monoclinic strontium manganese oxide (Sr$_2$MnO$_4$) [Pm, No. 6] / ML-r2SCAN+U shifted to the HSE06 gap / ideal PCE at 0.5 μm absorber thickness (direct transitions only): 11.6 %
monoclinic ZnNiSiO$_4$ [P2$_1$/c, No. 14] / ML-r2SCAN+U shifted to the HSE06 gap / ideal PCE at 0.5 μm absorber thickness (direct transitions only): 0.0 %
NaZnF3 [C2/m] / ML-r2SCAN+U shifted to the HSE06 gap / ideal PCE at 0.5 μm absorber thickness (direct transitions only): 0.0 %
monoclinic CaCoBi$_6$P$_6$O$_{26}$ [C2/c, No. 15] / ML-r2SCAN shifted to the HSE06 gap / ideal PCE at 0.5 μm absorber thickness (direct transitions only): 0.0 %
Ba3AgSi2O8 [C2/m] / ML-r2SCAN shifted to the HSE06 gap / ideal PCE at 0.5 μm absorber thickness (direct transitions only): 23.3 %
monoclinic Tl$_2$SbBr$_5$ [C2, No. 5] / ML-r2SCAN+rVV10 shifted to the HSE06 gap / ideal PCE at 0.5 μm absorber thickness (direct transitions only): 12.2 %
trigonal barium aluminum zirconium oxide (Ba$_3$Al$_2$ZrO$_8$) [P-3m1, No. 164] / ML-r2SCAN shifted to the HSE06 gap / ideal PCE at 0.5 μm absorber thickness (direct transitions only): 0.1 %
tetragonal C$_{10}$H$_6$Cl$_6$BaN$_2$ [P-4b2, No. 117] / ML-r2SCAN+rVV10 shifted to the HSE06 gap / ideal PCE at 0.5 μm absorber thickness (direct transitions only): 0.0 %
monoclinic sodium cadmium lanthanum selenide (Na$_3$CdLaSe$_4$) [P2$_1$/c, No. 14] / ML-r2SCAN+rVV10 shifted to the HSE06 gap / ideal PCE at 0.5 μm absorber thickness (direct transitions only): 5.7 %
monoclinic Mg$_2$V$_3$Cr$_6$NiO$_{18}$ [C2/c, No. 15] / ML-r2SCAN+U shifted to the HSE06 gap / ideal PCE at 0.5 μm absorber thickness (direct transitions only): 8.5 %
rhombohedral thallium scandium zirconium selenide (TlScZr$_2$Se$_6$) [R-3, No. 148] / ML-r2SCAN+rVV10 shifted to the HSE06 gap / ideal PCE at 0.5 μm absorber thickness (direct transitions only): 20.0 %
rhombohedral calcium ruthenium fluoride (CaRuF$_6$) [R-3, No. 148] / ML-r2SCAN shifted to the HSE06 gap / ideal PCE at 0.5 μm absorber thickness (direct transitions only): 3.3 %
cubic strontium actinium protactinium oxide (Sr$_2$AcPaO$_6$) [Fm-3m, No. 225] / ML-r2SCAN shifted to the HSE06 gap / ideal PCE at 0.5 μm absorber thickness (direct transitions only): 0.0 %
Cs2US3 [C2/m] / ML-r2SCAN+rVV10 shifted to the HSE06 gap / ideal PCE at 0.5 μm absorber thickness (direct transitions only): 7.4 %
orthorhombic barium vanadium nickel oxide (BaV$_4$NiO$_{13}$) [C222$_1$, No. 20] / ML-r2SCAN shifted to the HSE06 gap / ideal PCE at 0.5 μm absorber thickness (direct transitions only): 13.3 %
H12Mo5O17 [P1] / ML-r2SCAN+U shifted to the HSE06 gap / ideal PCE at 0.5 μm absorber thickness (direct transitions only): 14.2 %
BaSr2PbTe4 [Cmmm] / ML-r2SCAN shifted to the HSE06 gap / ideal PCE at 0.5 μm absorber thickness (direct transitions only): 10.0 %
monoclinic CaTcO$_4$Br [C2/m, No. 12] / ML-r2SCAN shifted to the HSE06 gap / ideal PCE at 0.5 μm absorber thickness (direct transitions only): 7.0 %
triclinic C$_{14}$H$_{24}$Br$_3$FeN$_4$ [P-1, No. 2] / ML-r2SCAN+rVV10 shifted to the HSE06 gap / ideal PCE at 0.5 μm absorber thickness (direct transitions only): 1.5 %
rhombohedral magnesium manganese fluoride (Mg$_3$MnF$_8$) [R-3m, No. 166] / ML-r2SCAN+U+rVV10 shifted to the HSE06 gap / ideal PCE at 0.5 μm absorber thickness (direct transitions only): 0.0 %
triclinic copper magnesium tin telluride (Cu$_2$MgSnTe$_4$) [P1, No. 1] / ML-r2SCAN+rVV10 shifted to the HSE06 gap / ideal PCE at 0.5 μm absorber thickness (direct transitions only): 26.5 %
monoclinic ZrBr$_3$Cl [C2/m, No. 12] / ML-r2SCAN+rVV10 shifted to the HSE06 gap / ideal PCE at 0.5 μm absorber thickness (direct transitions only): 0.6 %
monoclinic gadolinium rhenium oxide (Gd$_3$ReO$_8$) [P2$_1$/c, No. 14] / ML-r2SCAN shifted to the HSE06 gap / ideal PCE at 0.5 μm absorber thickness (direct transitions only): 4.0 %
NaTcBr5 [P2/m] / ML-r2SCAN shifted to the HSE06 gap with spin–orbit coupling / ideal PCE at 0.5 μm absorber thickness (direct transitions only): 18.9 %